KBa₅Hf₅PO₁₈ (space group No. 47); ML-r2SCAN meta-GGA (remark: without LO-TO splitting); highest optical phonon frequency at Γ: 886 1/cm
Ba₃HfFe₃SiO₁₂ (space group No. 4); ML-r2SCAN+U (remark: without LO-TO splitting); highest optical phonon frequency at Γ: 903 1/cm
NaSrP (space group No. 216); ML-r2SCAN+rVV10 (remark: without LO-TO splitting); highest optical phonon frequency at Γ: 206 1/cm
DyOBr (space group No. 129); ML-r2SCAN+rVV10 (remark: without LO-TO splitting); highest optical phonon frequency at Γ: 552 1/cm
AgMgAsO₄·H₂O (space group No. 33); ML-r2SCANh (remark: without LO-TO splitting); highest optical phonon frequency at Γ: 3460 1/cm
Be₂SiAs₂Te (space group No. 119); ML-r2SCAN+rVV10 (remark: without LO-TO splitting); highest optical phonon frequency at Γ: 579 1/cm
ordered Ta₁.₂₅Nb₀.₇₅C (space group No. 156); ML-r2SCAN meta-GGA (remark: without LO-TO splitting); highest optical phonon frequency at Γ: 682 1/cm
Cu₅Al₅SiO₁₂ (space group No. 6); ML-r2SCAN+U (remark: without LO-TO splitting); highest optical phonon frequency at Γ: 923 1/cm
NaZnSnSb (space group No. 148); ML-r2SCAN meta-GGA (remark: without LO-TO splitting); highest optical phonon frequency at Γ: 196 1/cm
CsK₇Mg₈Al₇GaF₄₈ (space group No. 82); ML-r2SCAN meta-GGA (remark: without LO-TO splitting); highest optical phonon frequency at Γ: 686 1/cm
BaCd₂WN₄ (space group No. 121); ML-r2SCAN meta-GGA (remark: without LO-TO splitting); highest optical phonon frequency at Γ: 873 1/cm
Zn₁₁Fe₂O₁₄ (space group No. 160); ML-r2SCAN+U (remark: without LO-TO splitting); highest optical phonon frequency at Γ: 628 1/cm